Surrogate-model predictions

orthorhombic V6Si5 (110) on trigonal SrMg2Sb2 (10-11) by ML-r2SCAN+rVV10 (remark: this method failed a lab check: work of separation) -> work of separation 1.45 J/m²
P42/mnm V8N(100) on Pnma PtGe(101) by ML-r2SCAN+rVV10 -> work of separation 4.29 J/m²
P2/c ScTaO4(11-1) on P63mc CdSe(10-10) by ML-r2SCAN+rVV10 -> work of separation 0.54 J/m²
C2/m BiSe2(100) on P-4m2 InGaP2(001) [zincblende (100)] by ML-r2SCAN+rVV10 -> work of separation 0.86 J/m²
hexagonal Co (10-10) on rhombohedral NaNO3 (11-20) by ML-r2SCAN+rVV10 (remark: this method failed a lab check: work of separation) -> work of separation 0.72 J/m²
tetragonal MnIr (101) on orthorhombic ZrGe2 (010) by ML-r2SCAN+rVV10 -> work of separation 3.59 J/m²
P4/nmm ZrS(001) on R-3m B(01-12) by ML-r2SCAN+rVV10 (remark: this method failed a lab check: work of separation) -> work of separation 1.59 J/m²
orthorhombic HfGe2 (010) on orthorhombic BaCu2S2 (100) by ML-r2SCAN+rVV10 (remark: this method failed a lab check: work of separation) -> work of separation 2.01 J/m²
cubic V (110) on orthorhombic SrCaGe (001) by ML-r2SCAN+rVV10 (remark: this method failed a lab check: work of separation) -> work of separation 1.97 J/m²
tetragonal AgGaSe2 (103) on rhombohedral LiRhO2 (0001) by ML-r2SCAN+rVV10 -> work of separation 0.49 J/m²
TiSi2 (001) [Fddd] on tetragonal Mg2NF (100) by ML-r2SCAN+rVV10 (remark: this method failed a lab check: work of separation) -> work of separation 1.54 J/m²
Pb (001) on B-terminated ZrB2 (0001) by ML-r2SCAN+rVV10 (remark: this method has passed no lab check, and failed one on pairs that react) -> work of separation 2.14 J/m²
P63/mcm Hf5Al3N(0001) on P-3m1 Ta2C(0001) by ML-r2SCAN+rVV10 -> work of separation 4.74 J/m²
cubic FeCo (110) on trigonal La2O2Se (01-11) by ML-r2SCAN+rVV10 (remark: this method failed a lab check: work of separation) -> work of separation 1.44 J/m²
orthorhombic BaPd (010) on hexagonal VP (10-10) by ML-r2SCAN+rVV10 -> work of separation 1.23 J/m²
cubic Ir (110) on orthorhombic PtGe (011) by ML-r2SCAN+rVV10 -> work of separation 3.54 J/m²
tetragonal Zr3Te (110) on rhombohedral B13C2 (01-12) by ML-r2SCAN+rVV10 -> work of separation 5.11 J/m²
Fm-3m Pt(100) on Im-3m Ra(110) by ML-r2SCAN+rVV10 -> work of separation 3.08 J/m²
Cu3Au(111) on TaSi2(0001) (C40 structure) by ML-r2SCAN+rVV10 (remark: this method has passed no lab check, and failed one on pairs that react) -> work of separation 3.4 J/m²
cubic ZrN (100) on hexagonal TiB2 (10-11) by ML-r2SCAN+rVV10 -> work of separation 2.27 J/m²
tetragonal CoPt (100) on hexagonal Hf (0001) by ML-r2SCAN+rVV10 -> work of separation 5.76 J/m²
hexagonal ScTe (10-10) on hexagonal Ni3N (0001) by ML-r2SCAN+rVV10 -> work of separation 1.72 J/m²
Sr (111) on Y-terminated YB2 (0001) by ML-r2SCAN+rVV10 (remark: this method has passed no lab check, and failed one on pairs that react) -> work of separation 1.1 J/m²
P4/mbm Mo3B2(110) on Cmcm FeAl6(100) by ML-r2SCAN+rVV10 -> work of separation 4.17 J/m²